Surrogate-model predictions

crystal, method, ideal work of separation [J m-2]
I4/mcm W5Si3(110) on Pm-3m Po(100), surrogate r2SCAN+rVV10, 2
Cmcm CaTi2O4(021) on Pm-3m TbHg(110), surrogate r2SCAN+rVV10, 2.7
ScNi₂(111) on MnPt(110), surrogate r2SCAN+rVV10, 4
Pm-3m TbZn(110) on Im-3m W(111), surrogate r2SCAN+rVV10, 3.7